Approximate values: calculated results with some random noise added.

Going by approximate DFT (r2SCAN), the migration barrier for 3D diffusion for the phosphorus–vacancy pair moving on the arsenic sublattice in zincblende AlAs (+1 charge state) (remark: The lowest form's or the saddle's largest moves, in the smaller cell and then in HSE06, add up to over 0.8 Å, so HSE06's value is less sure) should be about 2.88 eV.
For the complex formed by a chlorine substitutional on oxygen and a silicon substitutional on gallium in β-Ga2O3, approximate hybrid DFT (HSE06) gives the pairing energy (Fermi level at the host's own trapped hole's level, isolated defects minus complex) as about -1.08 eV.
For S incorporated on Ge or Si sites at the boundary between the Ge layer and the underlying Si(110) (incorporated dose: 1.59x10^14 at/cm2), the transfer energy from bulk Si to bulk Ge expected from approximate DFT (r2SCAN) is about -0.1 eV.
In approximate r²SCAN (Ansatz, on a learned potential's structure, grain ang: 11.5, mesh ang: 24, relaxed ang: 8.5), the segregation energy per defect associated with a Σ13(134) grain boundary in Ir with C at interstitial site 3, F at the roomy substitutional site and N at the tight substitutional site is about -1.41 eV.
If you need the impurity-vacancy binding energy (positive for attraction) for the gold–vacancy pair moving on the copper sublattice in fcc Cu, approximate DFT (r2SCAN) gives 0.2 eV.
Based on approximate r²SCAN (VASP, relaxed, spin orbit: False), the segregation energy ΔE_seg vs. bulk for a-Hf0.50Si0.50/Si (contact sample 1, dopant: B_Si, plane 2, site 1, NN: 4 Si) is estimated at -0.9 eV.
The approximate PBE0 result for the (6+/4+) thermodynamic transition level above the valence band edge of the complex formed by a fluorine substitutional on oxygen and a nitrogen substitutional on oxygen in ordered Hf0.5Zr0.5O2 (No. 7, alloy in an ordered configuration) (remark: the host may rearrange around F_O–N_O(+6); F_O–N_O(+6) may not be converged) is 1.39 eV.
According to approximate hybrid DFT (HSE06), the impurity energy at the interface relative to the Si interior for Na as an interstitial at the interface of Si on Si0.75Ge0.25(001) (1.66×10¹⁴ per cm²) (remark: the alloy is an ordered stand-in) equals about -0.1 eV.
The table lists the approximate r²SCAN+rVV10 with HSE06 band edges CBO (top layer relative to the bottom layer) for WSeS on HfSe2 as 0.25 eV.
If you need the (+/0) thermodynamic transition level above the valence band edge for the complex formed by a calcium substitutional on aluminum and an oxygen substitutional on nitrogen in wurtzite AlN (No. 186), approximate hybrid DFT (HSE06) gives about 0.9 eV.
Approximate DFT (r2SCAN) predicts the impurity energy at the interface relative to the Si interior for Se in place of Ge or Si at the interface of Si0.5Ge0.5 on Si(110) (0.6×10¹⁴ per cm²) (remark: the alloy is an ordered stand-in) to be -0.01 eV.
We consider a hafnium substitutional on silicon in β-N4Si3 (remark: some electrons of Hf_Si(-2) may be the host's own), for which the approximate hybrid DFT (HSE06) (-/2-) thermodynamic transition level above the valence band edge is about 4.91 eV.
In approximate DFT (r2SCAN), the activation barrier for migration along the (0 1 0) plane (upper bound) associated with silicon hopping between interstitial positions in polar orthorhombic HfO2 (+4 charge state) is 2.16 eV.
This section concerns an arsenic–gallium divacancy in zincblende AsGa (remark: v_As can rearrange into a lower defect; v_Ga can rearrange into a lower defect), whose pairing energy (Fermi energy at mid-gap, isolated defects minus complex) in approximate hybrid DFT (HSE06) is 2.12 eV.
Q: What is the approximate r²SCAN+rVV10 with HSE06 band edges VBO (film relative to the substrate) for La2Pd2O5(110) covered by Ba2MgWO6(111)? A: -0.6 eV.
Within the approximate r²SCAN+rVV10 with HSE06 band edges approximation, the VBO (film relative to the substrate) for MgRh2O4(100) covered by PbSe(100) takes the value 1.26 eV.
